Properties predicted by machine learning:

With ML-r²SCAN and r²SCAN+rVV10, we obtain for ScCsS2 in R-3m, no. 166 a highest LO frequency of the IR-active modes of 347 cm-1.